Crystal, Functional, Result
junction between Si₀.₄₃₇₅Ge₀.₅₆₂₅ and Si₀.₁₈₇₅Ge₀.₈₁₂₅ grown on Si₀.₅Ge₀.₅(001), ML-HSE06 with spin–orbit coupling, estimated Eg(Si₀.₁₈₇₅Ge₀.₈₁₂₅) 0.81 eV
junction between GaAs₀.₃₁₂₅Sb₀.₆₈₇₅ and In₀.₅₆₂₅Al₀.₄₃₇₅As grown on GaAs₀.₅₆₂₅Sb₀.₄₃₇₅(110), ML-HSE06 with spin–orbit coupling, estimated Eg(In₀.₅₆₂₅Al₀.₄₃₇₅As) 1.34 eV
junction between In₀.₀₆₂₅Ga₀.₉₃₇₅Sb and AlP₀.₂₅Sb₀.₇₅ grown on InP(110), ML-HSE06 with spin–orbit coupling, estimated Eg(AlP₀.₂₅Sb₀.₇₅) 1.18 eV
junction between In₀.₈₁₂₅Ga₀.₁₈₇₅As and In₀.₂₅Al₀.₇₅As₀.₃₁₂₅P₀.₆₈₇₅ grown on GaAs₀.₉₃₇₅Sb₀.₀₆₂₅(001), ML-HSE06 with spin–orbit coupling, estimated Eg(In₀.₂₅Al₀.₇₅As₀.₃₁₂₅P₀.₆₈₇₅) 1.97 eV
junction between germanium and Si₀.₇₁₈₇₅Ge₀.₁₈₇₅Sn₀.₀₉₃₇₅ grown on Si(001), ML-HSE06 with spin–orbit coupling, estimated Eg(Si₀.₇₁₈₇₅Ge₀.₁₈₇₅Sn₀.₀₉₃₇₅) 0.598 eV
In0.1875Al0.0625Ga0.75As/GaP0.625Sb0.375 on GaAs(001), ML-HSE06 with spin–orbit coupling, estimated Eg(GaP₀.₆₂₅Sb₀.₃₇₅) 1.37 eV
junction between Si₀.₄₃₇₅Ge₀.₄₃₇₅Sn₀.₁₂₅ and Si₀.₇₈₁₂₅Ge₀.₂₁₈₇₅ grown on Ge(001), ML-HSE06 with spin–orbit coupling, estimated Eg(Si₀.₇₈₁₂₅Ge₀.₂₁₈₇₅) 0.531 eV
Zn0.25Mg0.75S0.5625Se0.4375/Si0.25Ge0.75 on MgS0.8125Se0.1875(110), ML-HSE06 with spin–orbit coupling, estimated Eg(Si₀.₂₅Ge₀.₇₅) 0.70 eV
junction between In₀.₁₂₅Ga₀.₈₇₅As₀.₁₂₅Sb₀.₈₇₅ and Al₀.₂₅Ga₀.₇₅As grown on InAs(001), ML-HSE06 with spin–orbit coupling, estimated Eg(Al₀.₂₅Ga₀.₇₅As) 0.454 eV
junction between ZnS₀.₄₃₇₅Te₀.₅₆₂₅ and In₀.₄₃₇₅Ga₀.₅₆₂₅As₀.₇₅P₀.₂₅ grown on Si(001), ML-HSE06 with spin–orbit coupling, estimated Eg(In₀.₄₃₇₅Ga₀.₅₆₂₅As₀.₇₅P₀.₂₅) 0.87 eV
Al0.3125Ga0.6875As/Hg0.4375Zn0.5625S on Ge(110), ML-HSE06 with spin–orbit coupling, estimated Eg(Hg₀.₄₃₇₅Zn₀.₅₆₂₅S) 1.71 eV
In0.5Al0.5As/MgTe on CdTe(001), ML-HSE06 with spin–orbit coupling, estimated Eg(MgTe) 2.79 eV